1. BaTiO3/NaSbO3 heterojunction on LaLuO3(001): an ML model of a dielectric-dependent hybrid + spin-orbit coupling (remark: this method failed a lab check) barrier height for electrons going from BaTiO3 to NaSbO3 -1.23 eV
2. O8 Sn3 Zr1 [Immm]: ML-HSE06 εs 14.3
3. BaO-terminated BaTiO3(001) covered by Li(110): ML-r2SCAN+rVV10 (remark: this method failed a lab check) work of separation 0.79 J m-2
4. BeHfTe [P4/nmm]: ML-r2SCAN+rVV10 ΔEf -0.46 eV per atom